According to ML-r²SCAN, amorphous 73SiO2·27SrO (remark: a learned potential made the glass) has an energy of formation of -3.0 eV per atom.
According to ML-r²SCAN, amorphous Al74Si15Tm11 oxide (remark: a learned potential made the glass) has an energy of formation of -3.1 eV per atom.
At the ML-r2SCAN+D3 level, amorphous Ge4As13Sb10Te13Se60 (remark: a learned potential made the glass) shows an energy of formation of 0.0 eV per atom.
According to ML-r2SCAN+D3, amorphous Ge32As17Se51 (remark: a learned potential made the glass) has an energy of formation of -0.1 eV per atom.
According to ML-r²SCAN, amorphous 68.4SiO2·20.4La2O3·11.2Ta2O5 (remark: a learned potential made the glass) has an energy of formation of -3.2 eV per atom.
At the ML-r²SCAN level, amorphous As77Al17Ti6 oxynitride with 36% N (remark: a learned potential made the glass) shows an energy of formation of -1.5 eV per atom.
According to ML-r2SCAN+D3, amorphous As32Se62Te6 (remark: a learned potential made the glass) has an energy of formation of 0.0 eV per atom.
According to ML-r²SCAN, amorphous 90.7SiO2·9.3Sc2O3 (remark: a learned potential made the glass) has an energy of formation of -3.0 eV per atom.
According to ML-r2SCAN+D3, amorphous Ga8Ge33Si4Te55 (remark: a learned potential made the glass) has an energy of formation of 0.0 eV per atom.
At the ML-r2SCAN+D3 level, amorphous As44Sb15Se41 (remark: a learned potential made the glass) shows an energy of formation of 0.0 eV per atom.
According to ML-r²SCAN, amorphous Si38Al32Sr30 oxynitride with 20% N (remark: a learned potential made the glass) has an energy of formation of -2.7 eV per atom.
At the ML-r2SCAN+D3 level, amorphous Ge34Ga11Se49S6 (remark: a learned potential made the glass) shows an energy of formation of -0.3 eV per atom.